δ-Ga2O3, Ga vacancy (v_Ga) diffusion, ion charge: 3, path: the easiest
functional: ML-r²SCAN on a learned potential's paths
migration barrier: 1.47 eV